Output of a DFT surrogate for materials that may not exist.

With ML-r²SCAN+rVV10 with HSE06 band edges, we obtain for I4/mmm Sr2TiO4(001) on P3121 BaZnO2(10-10) a VBO (Sr2TiO4 relative to BaZnO2) of -0.09 eV.